rhombohedral Ti4NiMg3O12 in No. 148 | ML-r²SCAN | mean electron effective mass 8.1 m_e
bilayer GaGeS | ML-r²SCAN+rVV10 (remark: this method failed a lab check) | work of separation 0.253 J/m²
rhombohedral MgBaNa2I6 in No. 146 | ML-r²SCAN | hole mass 3.2 m_e
monoclinic Rh2CeSi2 in No. 8 | ML-PBEsol with spin–orbit coupling | phonon-limited resistivity at 300 K 70 μΩ cm